Machine-learning estimates, not calculations

{"compound": "hafnon, HfSiO4", "system": "Zr on the Hf sublattice immediately neighbouring the As_Hf substitutional defect", "method": "surrogate HSE06", "binding energy with the Fermi level at the valence band's top [eV]": 0.01}
{"compound": "monoclinic ZrO2", "space_group": "P21/c", "system": "N_O-O_i complex", "method": "surrogate HSE06", "remark": "shallow levels aren't counted", "transition level above valence band (+1/-1) [eV]": 2.57}